Cu3GeS6 (Cmc21); ML-HSE06 with spin-orbit coupling; estimated energy gap: 0.0 eV
Y2Sn4F19 (yttrium tin fluoride) (#166); ML-HSE06 hybrid DFT; estimated energy gap: 2.1 eV
AgZnGaTe3 (silver zinc gallium telluride) (#8); ML-QSGW; estimated energy gap: 1.4 eV
GdY3Sc18O36 (Ibam); ML-HSE06 hybrid DFT; estimated energy gap: 2.2 eV
B16H15CdClF2O2Te (#2); ML-HSE06 hybrid DFT; estimated energy gap: 4.0 eV
Rb2MgZnCl6 (rubidium magnesium zinc chloride) (#2); ML-HSE06 hybrid DFT; estimated energy gap: 5.5 eV
Sc-Mg-Rh-Sn compound ScMgRhSn (#2); ML-HSE06+D3; estimated energy gap: 0.1 eV
Na5TaWSe8 (sodium tantalum tungsten selenide) (#81); ML-HSE06 hybrid DFT; estimated energy gap: 1.9 eV
PaHIBr (#160); ML-HSE06 hybrid DFT; estimated energy gap: 0.6 eV
B2 potassium fluoride; ML-HSE06 hybrid DFT; estimated energy gap: 8.6 eV
TmSnTaO6 (P42nm); ML-DD-r²SCANH with spin-orbit coupling (remark: 4f levels left out); estimated energy gap: 5.6 eV
KRbBaTiTe3S (P1); ML-HSE06 hybrid DFT; estimated energy gap: 2.1 eV
Ca24FeRu5O36 (P-3); ML-HSE06 hybrid DFT; estimated energy gap: 1.1 eV
Sr2Zn3O5 (strontium zinc oxide) (#38); ML-DD-r²SCANH; estimated energy gap: 4.1 eV
La9Al2Cu3Te2S15 (#193); ML-HSE06 hybrid DFT; estimated energy gap: 1.7 eV
Eu2Cr3Se3S3 (Pmn21); ML-HSE06 hybrid DFT; estimated energy gap: 0.6 eV